Machine-learning estimates for known or invented materials (not first-principles results)

At the ML-DFT-r2SCAN level, Zn4CoY5 (P4/mmm, tetragonal) shows a slope of ln(magnetic moment) vs. ln(volume) of 0.9.
According to ML-DFT-r2SCAN, Ga3Fe2Hf3 (Cmcm, orthorhombic) has a slope of ln(magnetic moment) vs. ln(volume) of 1.5.
At the ML-DFT-r2SCAN level, CoYGe3 (I4mm, tetragonal) shows a slope of ln(magnetic moment) vs. ln(volume) of 5.6.
At the ML-DFT-r2SCAN level, FeHf2Se4 (C2/m) shows a slope of ln(magnetic moment) vs. ln(volume) of 0.6.
At the ML-DFT-r2SCAN level, CoPd6Cu (P4/mmm) shows a slope of ln(magnetic moment) vs. ln(volume) of 0.4.
According to ML-DFT-r2SCAN, VFeC2 (R-3m) has a slope of ln(magnetic moment) vs. ln(volume) of 2.3.
According to ML-DFT-r2SCAN, In3Cu5 (I4/mcm, tetragonal) has a slope of ln(magnetic moment) vs. ln(volume) of 1.2.
At the ML-DFT-r2SCAN level, Al2AgCu (P4/mmm, tetragonal) shows a slope of ln(magnetic moment) vs. ln(volume) of 1.3.
According to ML-DFT-r2SCAN, AlFe4Si2 (P42/mnm) has a slope of ln(magnetic moment) vs. ln(volume) of 1.2.
At the ML-r²SCAN+U level, TaCr2O6 (P4_2/mnm, tetragonal) shows a slope of ln(magnetic moment) vs. ln(volume) of 0.6.
According to ML-DFT-r2SCAN, Pd5Ir10Se8S12 (R-3m, rhombohedral) has a slope of ln(magnetic moment) vs. ln(volume) of 3.2.
According to ML-r²SCAN+U+rVV10, Mg3Co3MoF22 (P-31c) has a slope of ln(magnetic moment) vs. ln(volume) of 0.0.
At the ML-r²SCAN+U level, W7RuSi16O48 (C2, monoclinic) shows a slope of ln(magnetic moment) vs. ln(volume) of 0.1.
At the ML-r²SCAN+U level, NiCaF6 (R-3, rhombohedral) shows a slope of ln(magnetic moment) vs. ln(volume) of 0.1.
According to ML-r²SCAN+U, In3V8GeP12O48 (P2_1/m, monoclinic) has a slope of ln(magnetic moment) vs. ln(volume) of 0.1.
At the ML-DFT-r2SCAN level, Ba4SeIr (C2/m, monoclinic) shows a slope of ln(magnetic moment) vs. ln(volume) of -0.9.
According to ML-DFT-r2SCAN, Mg2CoRuAs2 (Ibam) has a slope of ln(magnetic moment) vs. ln(volume) of 2.7.
According to ML-DFT-r2SCAN, Co3SnBi3 (R-3m) has a slope of ln(magnetic moment) vs. ln(volume) of 1.9.
At the ML-r²SCAN+rVV10 level, MnHf6Sb2 (P-62m, hexagonal) shows a slope of ln(magnetic moment) vs. ln(volume) of 1.9.
At the ML-DFT-r2SCAN level, Ti3Ni2Ga3 (P-62m) shows a slope of ln(magnetic moment) vs. ln(volume) of 2.4.
At the ML-DFT-r2SCAN level, Fe2ScSb (Fm-3m, cubic) shows a slope of ln(magnetic moment) vs. ln(volume) of 1.5.
At the ML-DFT-r2SCAN level, SiCr8 (I4/mmm, tetragonal) shows a slope of ln(magnetic moment) vs. ln(volume) of 2.4.
According to ML-DFT-r2SCAN, Ni2Pd6W (I4mm, tetragonal) has a slope of ln(magnetic moment) vs. ln(volume) of 3.2.
At the ML-DFT-r2SCAN level, NbZrCr4 (F-43m) shows a slope of ln(magnetic moment) vs. ln(volume) of 10.2.